Estimated by a model fitted to DFT

[estimated HSE06] rutile GeO2 (P42/mnm), vacancy of Ge next to interstitial Ni (remark: shallow levels aren't counted): (+/0) defect level above the top of the valence band = 0.95 eV
[ML-estimated HSE06] gallium nitride, (C_{Ga}–Hf_{Ga}) defect complex (remark: shallow levels aren't counted): (+/0) defect level above the top of the valence band = 3.02 eV